Predictions of a model fitted to DFT for real and hypothetical materials

With ML-r2SCAN, we obtain for NbPdPt2Sc4 in P42/nnm an estimated band gap of 0.0 eV.
Calculations on RaCaZn2O2Se2 in P3m1 with ML-r2SCAN yield an estimated band gap of 2.4 eV.
With ML-r2SCAN+U, we obtain for Ir3Ag2Mn10O24 in P1 (remark: without LO-TO splitting) a highest zone-center phonon of 676 cm⁻¹.
Calculations on Pd4La3Ge4 in Immm with ML-r2SCAN (remark: without LO-TO splitting) yield a highest zone-center phonon of 225 cm⁻¹.
Calculations on Mo6Ti30Rb2N39 in P-31m with ML-r2SCAN yield an estimated band gap of 0.0 eV.
Calculations on the (1-21) surface of Zr14Nb2In in P-1 with ML-PBEsol yield a work function of 4.0 eV.
With ML-r2SCAN with HSE06 band edges, we obtain for VIr on top of ZnO(000-1) (remark: this method failed a lab check) an electron barrier of 0.0 eV.
Calculations on Sc2SrO2 in P21 with ML-r2SCAN yield a shear modulus of 25 GPa.